Rough figures, taken from calculations and perturbed at random

{"compound": "zinc-blende SiC", "system": "one B atom in place of a host C atom directly beside substitutional B on the Si site", "method": "approximate HSE06", "binding energy (positive if they attract) (Fermi level at the conduction band's bottom) [eV]": -0.68}
{"compound": "wurtzite ZnO", "system": "nearest-neighbour pair of Li occupying one Zn site and the Cl-on-O substitution", "method": "approximate HSE06", "remark": "a level of Li_Zn(0) may be missing; Li_Zn probably holds its hole too weakly here", "binding energy with pair and constituents neutral [eV]": 2.9}
{"compound": "monoclinic HfO2", "system": "Si on Hf's site next to Ta on Hf's site", "method": "approximate HSE06", "binding energy (attraction positive) for Si_Hf(0) + Ta_Hf(+1) → Si_Hf–Ta_Hf(+1) [eV]": 0.62}
{"compound": "Hf0.5Zr0.5O2 in hafnia's polar orthorhombic form, with Hf and Zr in alternate (001) planes", "system": "silicon atom occupying a hafnium site paired with a vacant zirconium site", "method": "approximate HSE06", "remark": "the host may rearrange around Si_Hf–v_Zr(-1); Si_Hf–v_Zr can rearrange into a lower defect; the host may rearrange around v_Zr(-1); v_Zr can rearrange into a lower defect", "binding energy (positive if they attract) (Si_Hf(0) + v_Zr(-1) → Si_Hf–v_Zr(-1)) [eV]": 0.99}
{"compound": "monoclinic ZrO2", "space_group": "P21/c", "system": "Y in place of one Zr atom next to a H atom at an interstitial site", "method": "approximate HSE06", "binding energy when E_F lies at mid-gap [eV]": 0.57}
{"compound": "wurtzite GaN", "system": "Al occupying one Ga site immediately neighbouring Be on the Ga sublattice", "method": "approximate HSE06", "binding energy of the pair in charge state -1 [eV]": 0.23}
{"compound": "diamond cubic Si", "system": "complex of a Pt atom occupying a Si site and a Li_i interstitial", "method": "approximate HSE06", "binding energy (positive if they attract) (Pt_Si(0) + Li_i(+1) → Pt_Si–Li_i(+1)) [eV]": 0.47}
{"compound": "α-quartz SiO2", "system": "extra, interstitial F atom beside Ge at a Si site", "method": "approximate HSE06", "remark": "Ge_Si–F_i can rearrange into a lower defect; F_i can rearrange into a lower defect", "binding energy of the complex formed via Ge_Si(0) + F_i(0) → Ge_Si–F_i(0) [eV]": 0}